Machine-learning estimates for known or invented materials (not simulated directly).

With ML-r2SCAN+rVV10, we obtain for amorphous 48SiO2·32ZrO2·20GeO2 (remark: a learned potential made the glass) a Young's modulus of 71 GPa. With ML-r2SCAN with HSE06's shift, we obtain for amorphous 65.9HfO2·11.7Al2O3·22.3SiO2 (remark: a learned potential made the glass; this method failed a lab check) a predicted optical gap E_opt from Tauc extrapolation of 5.8 eV. With ML-r2SCAN+rVV10 with HSE06 band edges, we obtain for AlInP2 (100) [zincblende (110)] on a RbTbS2 (10-14) substrate (remark: 4f levels left out) a valence band step from the substrate to the film of 1.0 eV. Calculations on Ga3PSe3 (Cmc21) with ML-DD-r2SCANH with spin-orbit coupling yield a predicted bandgap of 2.0 eV. With ML-r²SCAN, we obtain for InAlP2 (110) contacted by ErSi a specific interface energy γ_i of -0.3 J/m2. Calculations on a (010) slab of Li5AsO5 (C2/m) with ML-r²SCAN yield a valence band maximum below the vacuum level of 5.4 eV. Calculations on a neutral missing hydrogen atom (v(H)) in RbHPo (Amm2) (H-rich) with ML-r2SCAN+rVV10 yield an E_form of 0.8 eV. With ML-r²SCAN, we obtain for Li3Be2(AsO4)F4 (I-4) a G of 35 GPa. With ML-HSE06, we obtain for K2Ni2O3 (I2_13) an optical permittivity ε_opt of 3.4. With ML-r2SCAN+rVV10 with HSE06 band edges, we obtain for Rh(001) on Li2O(111) (antifluorite structure) a φ_Bn of 4.4 eV. Calculations on the (121) surface of SnPO3Cl (P21/c) (from the bulk band edges) with ML-r2SCAN+rVV10 yield a valence band maximum below the vacuum level of 7.0 eV. With ML-HSE06, we obtain for Sc2GeO5 (Pnma) an optical permittivity ε_opt of 4.0. With ML-r²SCAN, we obtain for crystalline ScZrN2/a-ZrO2 (remark: a learned potential made the glass; this method failed a lab check) an effective work function of 3.5 eV. Calculations on crystalline AlTiN2 on amorphous Al2O3 with ML-r²SCAN (remark: a learned potential made the glass; this method failed a lab check) yield an effective work function of 3.1 eV. With ML-r²SCAN, we obtain for YAg3Sc2S6 (C2/m) a bulk elastic modulus of 66 GPa. With ML-r²SCAN, we obtain for Sr2GeIr (P2_1/m) a G of 23 GPa. With ML-r2SCAN+rVV10, we obtain for MgGa4PdSe8 (P4mm) (at 300 K) a κ_lat without phonon-isotope scattering of 4 W/mK. With ML-r²SCAN, we obtain for NbMn6 (R-3m) a G of 66 GPa. With ML-r²SCAN, we obtain for SmAuPb (C2/m) a formation enthalpy of -0.7 eV/atom. With ML-r2SCAN+U, we obtain for a (42-1) slab of C16H22N8O (C2) (from the bulk band edges) a valence band maximum below the vacuum level of 5.6 eV. Calculations on HfN (100) on a Sr2In2O5 (100) substrate with ML-r2SCAN+rVV10 with HSE06 band edges (remark: this method failed a lab check) yield a φ_Bn of 0.2 eV. Calculations on LaNbO4 (110) on a Ba2Bi2O5 (100) substrate with ML-r2SCAN+rVV10 with HSE06 band edges yield a valence band step from the substrate to the film of -0.9 eV. Calculations on Sn3BaGeS7 (P6_3) with ML-r²SCAN yield a static k value of 19. Calculations on LiFe8O12 (P1) with ML-r²SCAN yield a hole effective mass of 5 m0.